* YbTa7O19 (P-6c2): ML-r²SCAN electronic permittivity 5.1
* LiMnP2O7 (C2): ML-HSE06 electronic permittivity 3.1
* rhombohedral NiAl6TiO12 (R3c, No. 161): ML-HSE06, on the structure from r2SCAN+U electronic permittivity 3.5
* trigonal Ca3NiPt5O14 (P321, No. 150): ML-r²SCAN electronic permittivity 5.6
* triclinic ZnInAlSSe3 (P1, No. 1): ML-r2SCAN and r2SCAN+rVV10 electronic permittivity 5.9
* monoclinic zinc diselenite (P2_1, No. 4): ML-r²SCAN electronic permittivity by r2SCAN 3.5
* BaLa3AlS2O5 (P21/m): ML-r²SCAN electronic permittivity 4.6
* monoclinic Ba2ZnAsN (P2_1/m, No. 11): ML-r2SCAN and r2SCAN+rVV10 electronic permittivity 8